Estimates from a network trained on simulations (not calculations).

We ran ML-r²SCAN on Zn8Al (P-31m) and found that its electronic density of states at the Fermi level N(EF) is 0.271 per eV per atom.